Predictions of a model fitted to DFT for materials that may not exist (not calculations).

ML-DFT (r2SCAN) run on rhombohedral Ca4YGa2 (space group R-3m, No. 166) finished: interband ε2 (2 eV) = 14.5
ML-DFT (r2SCAN) run on monoclinic Sc8Co2Al (space group C2/m, No. 12) finished: interband ε2 (2 eV) = 19.2
ML-DFT (r2SCAN) run on cubic Co4Si4Bi8IrAu (space group F-43m, No. 216) finished: interband ε2 (2 eV) = 26.4
ML-DFT (r2SCAN) run on La2Cu3Si (space group Fmmm) finished: interband ε2 (2 eV) = 11.4
ML-DFT (r2SCAN) run on Ba2Pd2In3 (space group C2/m) finished: interband ε2 (2 eV) = 14.7
ML-DFT (r2SCAN) run on monoclinic Ca2Co2Zn3Ga (space group Cm, No. 8) finished: interband ε2 (2 eV) = 17.8
ML-DFT (r2SCAN) run on monoclinic Sc3Zn4In2 (space group Cm, No. 8) finished: interband ε2 (2 eV) = 14.6
ML-DFT (r2SCAN) run on trigonal HfTiAsP (space group P-3m1, No. 164) finished: interband ε2 (2 eV) = 17.2
ML-DFT (r2SCAN) run on Zr2SnAsS2 (space group P-4m2) finished: interband ε2 (2 eV) = 13.8
ML-DFT (r2SCAN) run on monoclinic La3Ni4Ga2 (space group C2/m, No. 12) finished: interband ε2 (2 eV) = 19.5
ML-DFT (r2SCAN) run on Ti3AgN (space group Cmcm) finished: interband ε2 (2 eV) = 19.7
ML-DFT (r2SCAN) run on Zn2Ga2AgPt (space group Pmmn) finished: interband ε2 (2 eV) = 18.6
ML-DFT (r2SCAN) run on Pd5Ag2Sc5 (space group C2/m) finished: interband ε2 (2 eV) = 10.0
ML-DFT (r2SCAN) run on tetragonal MnNb3In2BPt2 (space group I4mm, No. 107) finished: interband ε2 (2 eV) = 24.3
ML-DFT (r2SCAN) run on La4Ru2Pt (space group P4/n) finished: interband ε2 (2 eV) = 24.8
ML-DFT (r2SCAN) run on Ni3Ga2Sn (space group P-6m2) finished: interband ε2 (2 eV) = 11.7
ML-DFT (r2SCAN) run on tetragonal La2Mg3Lu (space group P4/mmm, No. 123) finished: interband ε2 (2 eV) = 18.3
ML-DFT (r2SCAN) run on tetragonal CaLa2Ga3 (space group P4/mmm, No. 123) finished: interband ε2 (2 eV) = 24.6
ML-r2SCAN+rVV10 run on Mg7Bi3O2 (space group Cmmm) finished: interband ε2 (2 eV) = 11.3
ML-DFT (r2SCAN) run on tetragonal MgMn3Al2 (space group P4/mmm, No. 123) finished: interband ε2 (2 eV) = 17.6
ML-DFT (r2SCAN) run on orthorhombic Sc8Ga2At3Pd2Cl (space group Imm2, No. 44) finished: interband ε2 (2 eV) = 12.5
ML-DFT (r2SCAN) run on CaAu2Al4 (space group P42/mnm) finished: interband ε2 (2 eV) = 22.9
ML-DFT (r2SCAN) run on La5AsS4 (space group Immm) finished: interband ε2 (2 eV) = 1.98
ML-DFT (r2SCAN) run on cubic AlRhPdZn (space group F-43m, No. 216) finished: interband ε2 (2 eV) = 12.6
ML-DFT (r2SCAN) run on triclinic Pt4Cu5Al (space group P-1, No. 2) finished: interband ε2 (2 eV) = 18.1
ML-DFT (r2SCAN) run on triclinic BaEuGe (space group P-1, No. 2) finished: interband ε2 (2 eV) = 13.0
ML-DFT (r2SCAN) run on hexagonal PdSnAl (space group P-62m, No. 189) finished: interband ε2 (2 eV) = 27.5
ML-DFT (r2SCAN) run on orthorhombic SrHf3Zr6As8Rh2 (space group Fddd, No. 70) finished: interband ε2 (2 eV) = 15.7
ML-DFT (r2SCAN) run on Sc2TeS (space group P63/mmc) finished: interband ε2 (2 eV) = 9.2
ML-DFT (r2SCAN) run on tetragonal Rh4GaSb (space group P4/mmm, No. 123) finished: interband ε2 (2 eV) = 17.8
ML-DFT (r2SCAN) run on monoclinic Mg2Zn3Ga8 (space group C2/m, No. 12) finished: interband ε2 (2 eV) = 39.4
ML-DFT (r2SCAN) run on tetragonal Ni2BeZn (space group P4/mmm, No. 123) finished: interband ε2 (2 eV) = 16.0